Q: What does ML-r²SCAN+U give for a (110) slab of barium yttrium fluoride BaYF5 (Immm) (from the bulk band edges)?
A: The ionization potential is 8.51 eV.

Task: estimate the ML-DFT-r2SCAN result for CuAlMg2Te2Se2(110) surface (Pmn21) (from the bulk band edges).
Answer: ionization potential 5.37 eV

Q: What does ML-DFT-r2SCAN give for a (111) slab of bismuth oxide Bi2O5 (P21) (from the bulk band edges)?
A: The ionization potential is 7.37 eV.

Task: estimate the ML-DFT-HSE06 result for the (02-21) surface of Mg5H5Se2O3F5 (R3) (from the bulk band edges).
Answer: ionization potential 6.15 eV